These calculated values have been blurred a little, so none is exact.

Evaluating the 3D migration energy barrier E_m for O interstitial migration in zinc-blende AlAs (-2 charge state) with approximate r²SCAN gives about 3.1 eV.
Within the approximate r²SCAN approximation, the 3D migration energy barrier E_m for Te migration by the vacancy mechanism in GaAs (F-43m, zinc-blende, on As's site, paired with a vacancy of As, charge -2) takes the value 3.3 eV.
Property: 3D migration energy barrier E_m; system: Pt migration by the vacancy mechanism in W (Im-3m, bcc, on W's site, paired with a vacancy of W); approximate r²SCAN value: 2.11 eV.
Note on Ni migration by the interstitial mechanism in WSe2 (P63/mmc, bulk 2H, charge 0): migration energy barrier E_m parallel to the (0 0 1) plane with approximate r²SCAN is about 1.33 eV.
The migration energy barrier E_m parallel to the (0 0 1) plane obtained with approximate r²SCAN for vacancy-mediated P diffusion on the N sublattice in WC-type TaN is about 5.51 eV.
